Machine-learning estimates for possibly hypothetical materials (not calculations):

ML-r2SCAN+rVV10 predicts that non-crystalline (HfO2)0.718(Nb2O5)0.105(ZrO2)0.177 (remark: a learned potential made the glass) has a modulus of elasticity in tension of 135 GPa.